Machine-learning estimates, not calculations

Hf(0001) on TiAl-ended Ti3AlC(111) (antiperovskite structure) | ML-r2SCAN+rVV10 (remark: this method has passed no lab check, and failed one on pairs that react) | work of separation W_sep: 3.88 J/m2
P63/m Nb3S4(11-20) on Pm-3n V3Ge(100) | ML-r2SCAN+rVV10 | work of separation W_sep: 2.3 J/m2
hexagonal YGa2(0001) covered by hexagonal WN(0001) | ML-r2SCAN+rVV10 | work of separation W_sep: 5.47 J/m2
P63/mmc Zn(10-10) on P63/m LaBr3(11-20) | ML-r2SCAN+rVV10 (remark: this method failed a lab check: work of separation) | work of separation W_sep: 0.27 J/m2
orthorhombic perovskite NdRhO3(100) covered by tetragonal AgGaS2(110) | ML-r2SCAN+rVV10 | work of separation W_sep: 1.37 J/m2
monoclinic Y2Si2O7(110) covered by cubic HoTe(100) | ML-r2SCAN+rVV10 (remark: this method failed a lab check: work of separation) | work of separation W_sep: 0.84 J/m2
P4/mcc NbTe4(100) on C2/m Nb6C5(11-1) | ML-r2SCAN+rVV10 | work of separation W_sep: 2 J/m2
cubic CaO(100) covered by orthorhombic LaScO3(100) | ML-r2SCAN+rVV10 | work of separation W_sep: 1.07 J/m2
orthorhombic GeS(100) covered by cubic SrSe(100) | ML-r2SCAN+rVV10 | work of separation W_sep: 0.46 J/m2
polar orthorhombic ZrO2(100) covered by tetragonal K2PdCl4(001) | ML-r2SCAN+rVV10 | work of separation W_sep: 0.25 J/m2
face-centered cubic Th(100) covered by A15 W(100) | ML-r2SCAN+rVV10 | work of separation W_sep: 4.29 J/m2
rhombohedral KTbS2(0001) covered by hexagonal Zr5Si3(0001) | ML-r2SCAN+rVV10 (remark: this method failed a lab check: work of separation) | work of separation W_sep: 0.94 J/m2
C2/m Ta2Te3(20-1) on P-31m CaSb2O6(10-11) | ML-r2SCAN+rVV10 (remark: this method failed a lab check: work of separation) | work of separation W_sep: 0.32 J/m2
P4mm BaTiO3(100) on I-42d ZnSnP2(100) | ML-r2SCAN+rVV10 | work of separation W_sep: 0.63 J/m2
TiO2(110) (P4_2/mnm) covered by hexagonal Ti(0001) | ML-r2SCAN+rVV10 (remark: this method failed a lab check: work of separation) | work of separation W_sep: 3.79 J/m2
orthorhombic BaB2Se6(001) covered by tetragonal TaRu(110) | ML-r2SCAN+rVV10 (remark: this method failed a lab check: work of separation) | work of separation W_sep: 2.66 J/m2